Task: estimate the ML-r²SCAN with HSE06 band edges result for a vacant N site in BaGe6N8 (No. 44) (at the chemical potential limit most favorable to the defect) (remark: further charges may be stable).
Answer: E_f(q = -1, EF = E_VBM) 4.35 eV

Task: estimate the ML-HSE06 + SOC result for MgS0.4375Te0.5625/AlAs0.3125Sb0.6875 on InP(110).
Answer: estimated band gap Eg of the second layer 1.26 eV

Q: What does ML-r²SCAN give for ScMgP2 (No. 129)?
A: The Debye sound velocity vD is 4.38 km/s.

Q: What does ML-r²SCAN+rVV10 give for amorphous Si60Ca40 oxynitride with 18% N (remark: a learned potential made the glass)?
A: The average coordination number of the cations is 4.85.

Task: estimate the ML-r²SCAN result for BaLaIn (No. 129).
Answer: P-wave velocity VP 2.77 km/s

Q: What does ML-r²SCAN give for Sr2LaGaSe5 (No. 36)?
A: The maximum phonon gap is 15 cm⁻¹.

Q: What does ML-HSE give for YZnLaBiO6 (No. 7)?
A: The estimated lowest direct bandgap is 1.46 eV.

Task: estimate the ML-r²SCAN result for La2Mg4NiPt (No. 38).
Answer: spin-orbit-corrected formation energy per atom -0.47 eV per atom